Surrogate-model predictions

- alpha-Al2O3, substitutional boron on the aluminum sublattice next to scandium substituting for aluminum: surrogate HSE06 (remark: shallow levels aren't counted) CBM-referenced depth of ε(+1/0) 7.11 eV
- monoclinic HfO2, As on O's site next to interstitial Li: ML-predicted HSE06 (remark: shallow levels aren't counted) 0/-2 thermodynamic level below the CBM 0.19 eV
- β-Si3N4, nearest-neighbour configuration of a vacancy left by a missing N atom and one Mn atom in place of a host Si atom: ML-predicted HSE06 (remark: shallow levels aren't counted) CBM-referenced depth of ε(-1/-2) 2.1 eV
- 4H-SiC, first-neighbour pair formed by the C vacancy and In substituting for C: surrogate HSE06 (remark: shallow levels aren't counted) CBM-referenced depth of ε(+1/0) 1.22 eV
- diamond cubic Si (Fd-3m), complex of Al in place of one Si atom and Pd in place of one Si atom: ML-estimated HSE06 (remark: shallow levels aren't counted) energy of the +1/0 transition below the conduction band bottom 0.76 eV
- beta-Ga2O3 (C2/m), complex of substitutional boron on the gallium sublattice and manganese substituting for gallium: ML-HSE06 (remark: shallow levels aren't counted) 0/-1 thermodynamic level below the CBM 1.43 eV
- bixbyite In2O3, first-neighbour pair formed by a single Si atom replacing In and Na at a site normally held by In: ML-estimated HSE06 (remark: shallow levels aren't counted) ε(+2/+1) measured down from the conduction band edge 2.43 eV
- monoclinic ZrO2, nearest-neighbor pair of a Mn atom at an interstitial site and a V_Zr vacancy: ML-estimated HSE06 (remark: shallow levels aren't counted) transition level below conduction band (0/-1) 3.34 eV